compound & symmetry & case & theory & result \\
\hline
tetragonal SrLa$_2$Mg$_9$Ru$_3$ & #75 & - & ML-r2SCAN & absorption of a small sphere in water (400 to 700 nm) 19.7 μm²/μm³ \\
monoclinic Ca$_2$Pd$_2$In$_{15}$ & #8 & - & ML-r2SCAN & reflectance (450 nm) 75.0 % \\
NaBiO$_3$(0001)/cubic GaN(110) heterojunction & - & - & ML-r2SCAN+rVV10 with HSE06 band edges & conduction offset (film less substrate) -2.61 eV \\
CaSb3O7 & Pnma & - & ML-r2SCAN & Young's modulus 91 GPa \\
cubic Sr$_2$SmReO$_6$ & #225 & - & ML-r2SCAN & lowest plasmon 1.2 eV \\
tetragonal HfTh$_3$Mg$_4$ & #123 & - & ML-r2SCAN & mean sound speed 2.28 km/s \\
Ag2TeBi & Fm-3m & - & ML-r2SCAN+rVV10 & states at Fermi level 0.395 per eV per atom \\
monoclinic C$_4$H$_{16}$I$_4$N$_2$O$_2$Sn & #14 & - & ML-r2SCAN + spin-orbit coupling & conduction spin splitting coefficient α 0.0000 eV Å \\
C14H24Cl12MnN8Ta6 & Fm-3m & - & ML-r2SCAN+rVV10 & vibrational free energy (50 K) 171.0 meV/atom \\
hexagonal CaTa$_6$Sn$_6$ & #191 & - & ML-r2SCAN & colour CIELAB (L*) 74.6 \\
trigonal Sc$_3$Co$_8$Pt & #156 & - & ML-r2SCAN & elastic constant (C11) 228 GPa \\
tetragonal CsNa$_2$VS$_4$ & #81 & 300 K & ML-r2SCAN & four phonon percent of heat carrying phonons scattering 24.1 \\
monoclinic GaIF & #12 & - & ML-HSE06 & predicted least direct gap with spin-orbit coupling 2.94 eV \\
tetragonal Sr$_2$ScIr$_4$Sb$_3$ & #115 & - & ML-r2SCAN & transverse sound speed 2.11 km/s \\
monoclinic Si$_2$PNO & #15 & - & ML-r2SCAN+rVV10 and r2SCAN & electron Frohlich coupling 0.74 \\
hexagonal Dy$_3$CdCrO$_7$ & #173 & - & ML-r2SCAN & electron density of states mass 0.52 m_e \\
LiNpO2 & P63/mmc & - & ML-r2SCAN + spin-orbit coupling & valence spin splitting coefficient α 0.0000 eV Å \\
cubic Pd$_3$S$_4$ & #229 & - & ML-r2SCAN+rVV10 & volume 18.5 Å³/atom \\
triclinic Mn(SCN)$_2$ (manganese thiocyanate) & #1 & - & ML-r2SCAN+rVV10 & predicted least direct gap slope with log volume 1.95 eV \\
Sc8Ga3Fe5Co12Rh2 & I4mm & - & ML-r2SCAN & lowest plasma frequency 1.94 eV \\
monoclinic K$_3$PO$_2$S$_2$ & #14 & - & ML-r2SCAN + spin-orbit coupling & valence spin splitting 0.00 meV \\
monoclinic ordered Sc$_{0.4}$Ga$_{0.6}$N & #15 & - & ML-DD-r2SCANH & excess of the least direct gap over the band gap by DD-r2SCANH 0.054 eV \\
triclinic Zn$_2$(SeO$_3$)(SeO$_4$) & #2 & - & ML-r2SCAN + spin-orbit coupling & valence spin splitting 0.00 meV \\
tetragonal Cu$_2$ZnTiSe$_4$ & #121 & - & ML-r2SCAN & predicted least direct gap 0.86 eV \\